# Approximate values from a learned model for materials that may not exist

Q: What does ML-r²SCAN give for rhombohedral BiZn2PO6 (R3, rhombohedral)?
A: The electron polaron effective mass is 1.4 mₑ.

Task: estimate the ML-r²SCAN result for MgVGaGePt2 (F-43m).
Answer: spectral reflectance R(λ) at 550 nm 49 %

Task: estimate the ML-r²SCAN result for Ba3Y9Mg4Hg2 (Cm).
Answer: Poisson's ratio ν 0.27

Q: What does ML-r²SCAN give for hexagonal Mg6AgIn (P-6m2, hexagonal)?
A: The spectral reflectance R(λ) at 550 nm is 84 %.

Task: estimate the ML-r²SCAN+rVV10 result for Pb5ZrTi4O15 (P4).
Answer: cohesive energy 6.0 eV per atom

Q: What does ML-r²SCAN+rVV10 give for Sr2SnLaS4 (P2/m)?
A: The average sound speed v_avg is 2.9 km s⁻¹.

Task: estimate the ML-r²SCAN+rVV10 shifted to the HSE06 gap result for NaSrP (Pnma).
Answer: optical constant n at 589 nm 3.0

Task: estimate the ML-r²SCAN result for a-Fe72Si12P16 (remark: a learned potential made the glass).
Answer: mean bond distance 2.55 angstrom

Task: estimate the ML-r²SCAN result for tetragonal Hf2CuGe2 (P4/mbm, tetragonal).
Answer: real part of the dielectric constant at a wavelength of 633 nm 8

Q: What does ML-r²SCAN+rVV10 give for orthorhombic Ba3Sr2Au2N2 (Pmm2, orthorhombic)?
A: The position of the lowest plasmon resonance is 8 eV.

Q: What does ML-r²SCAN+rVV10 give for monoclinic Rb2Li2MgBr6 (C2/m, monoclinic)?
A: The density is 3.5 g/cm^3.

Q: What does ML-r²SCAN give for Ca5Si4 (P21/c)?
A: The constant-volume specific heat capacity at 298 K is 0.66 J/g·K.

Q: What does ML-HSE06 give for RbCr5S8 (C2/m)?
A: The electronic polarisability is 42 Å³ per formula unit.

Task: estimate the ML-HSE06 result for monoclinic CuMoF7 (P21/m, monoclinic).
Answer: electronic polarisability 11 Å³ per formula unit

Task: estimate the ML-r²SCAN result for HfCo6Ge6 (P6/mmm).
Answer: resistivity–mean free path product along the best axis 11 ×10⁻¹⁶ Ω m²

Task: estimate the ML-r²SCAN result for orthorhombic Sr6Cu2In (Pmm2, orthorhombic).
Answer: position of the lowest plasmon resonance 8 eV

Task: estimate the ML-r²SCAN result for orthorhombic TiNiP (Pnma, orthorhombic).
Answer: real part of the dielectric constant at a wavelength of 633 nm 6

Task: estimate the ML-HSE06 with spin–orbit coupling result for the Si0.78125Ge0.21875/Si0.53125Ge0.46875 heterojunction, pseudomorphic on Si(001).
Answer: predicted E_g(first layer) 1.0 eV

Task: estimate the ML-r²SCAN shifted to the HSE06 gap result for tetragonal LaAcS2Te (I4mm, tetragonal).
Answer: constringence 8

Task: estimate the ML-r²SCAN result for rhombohedral ScTeGa17 (R3m, rhombohedral).
Answer: absorptive part of the interband relative permittivity at 1.25 eV 78

Task: estimate the ML-r²SCAN result for orthorhombic NaCu2YTe2 (Imm2, orthorhombic).
Answer: magnetization M 0.00 μB per atom

Task: estimate the ML-r²SCAN result for trigonal Cu3MnAl2C2 (P3m1, trigonal).
Answer: modulus of hydrostatic compression 149 GPa

Q: What does ML-r²SCAN give for rhombohedral Ti13Cu3 (R-3c, rhombohedral)?
A: The Θ_D is 396 K.

Task: estimate the ML-r²SCAN+U and HSE06 result for rhombohedral Zn2Ga3RhO8 (R-3m, rhombohedral).
Answer: maximum IR mode intensity 3057 km/mol

Task: estimate the ML-r²SCAN result for a neutral vacancy on the F sublattice in cubic Zn3PF3 (Pm-3m, cubic) (F-rich growth conditions).
Answer: change in total magnetic moment 0.7 μ_B

Task: estimate the ML-r²SCAN with spin–orbit coupling result for tetragonal CsRb2SbS4 (I-42m, tetragonal).
Answer: spin splitting ΔE_VB 0.1 meV

Q: What does ML-DD-r²SCANH with spin-orbit coupling give for KCa2AsS4 (I-42m)?
A: The minimum direct energy gap less the fundamental gap with the dielectric-dependent hybrid DD-r²SCANH is 0.06 eV.

Q: What does ML-r²SCAN+U give for triclinic Li4Ti2V3O10 (P-1, triclinic)?
A: The vibrational Helmholtz energy A_vib at 200 K is 64 meV atom⁻¹.

Task: estimate the ML-r²SCAN result for rhombohedral ScLaO3 (R3c, rhombohedral).
Answer: binding energy of the electron polaron 284 meV

Task: estimate the ML-r²SCAN result for hexagonal Mg8Ti2Nb3V3P16 (P-6m2, hexagonal).
Answer: unscreened free-carrier plasma energy ħω_p 1.6 eV

Q: What does ML-r²SCAN give for tetragonal La2Rh3AuGe4 (P-4m2, tetragonal)?
A: The spectral reflectance R(λ) at 550 nm is 43 %.

Task: estimate the ML-r²SCAN result for rhombohedral Ca3BiRhS6 (R-3c, rhombohedral).
Answer: ionic dielectric constant 17